Surrogate-model predictions

Calculations on P63/mmc Ti2AlC(0001) on I-42d CuAlS2(101) with ML-estimated r2SCAN+rVV10 (remark: this method failed a lab check: work of separation) yield a work of separation of 2.7 J/m².
Calculations on NaCl-type GdSb(100)/tetragonal SnO₂(100) with ML-estimated r2SCAN+rVV10 (remark: this method failed a lab check: work of separation) yield a work of separation of 1.5 J/m².
Calculations on bcc Cr(110)/hexagonal TaB₂(101̄2) with ML-estimated r2SCAN+rVV10 yield a work of separation of 4.7 J/m².
Calculations on Fm-3m Li2S(111) on P63/mmc InSe(0001) with ML-estimated r2SCAN+rVV10 yield a work of separation of 0.3 J/m².